# A fitted model's guesses for real and hypothetical materials (not calculations)

ML-r2SCAN+rVV10 run on Cd(10-10)/1L-PtS2 junction finished: Wad (unrelaxed) = 0.51 J/m2
ML-DFT-HSE06 run on orthorhombic Y2MgZnS5(100) (Cmc21), from the bulk band edges finished: valence band maximum below the vacuum level = 5.90 eV